However they are worded, all statements below give machine-learned estimates of the named method's results, not calculations or measurements. Some random noise has been added.

In the case of interstitial Ag next to interstitial Mo in diamond-cubic Ge (Fd-3m), the binding energy (positive if bound) for neutral defects from estimated hybrid DFT (HSE06) is 0.3 eV.
With estimated hybrid DFT (HSE06), the Eb (neutral pair from neutral constituents, > 0 is attractive) for a niobium–zirconium defect pair (Nb_Si–Zr_Si) in diamond cubic Si (Fd-3m) is about 2.23 eV.
The estimated hybrid DFT (HSE06) result for the association energy (neutral pair from neutral constituents, positive means attraction) of a substitutional Be impurity at the Ge site adjacent to a substitutional Mg impurity at the Si site in zincblende Si0.5Ge0.5 (F-43m, no. 216, compositionally ordered alloy) is about 1.0 eV.
The estimated hybrid DFT (HSE06) value of the binding energy (positive = bound) for neutral pair from neutral constituents for the Cu_Ge-Cl_i complex in germanium is about 1.3 eV.
Note on a cluster of one B and one Sb substituted next to a vacancy in diamond cubic Si (remark: all defects neutral): cumulative binding energy with estimated hybrid DFT (HSE06) is 2.7 eV.
Estimated hybrid DFT (HSE06) | the defect in Ge made by adding the B interstitial to a single P3V defect | interstitial detachment energy (cost of moving the added interstitial far from the cluster, all species neutral) | about 3.8 eV
What does estimated hybrid DFT (HSE06) give for the binding energy for neutral pair from neutral constituents (energy released on pairing) of a complex of interstitial Hf and interstitial vanadium in zinc-blende SiGe (F-43m, an ordered alloy)? about 1.5 eV.
With estimated hybrid DFT (HSE06), the binding energy (energy released on pairing) for neutral pair from neutral constituents for B on Ge's site next to interstitial Fe in zinc-blende SiGe (F-43m, an ordered alloy) is 1.2 eV.
Property: trapping energy (energy released when the neutral cluster binds one more neutral interstitial); system: Ge containing a single Pd interstitial attached to a monovacancy with two Sn substituted in its first shell; estimated hybrid DFT (HSE06) value: 2.5 eV.
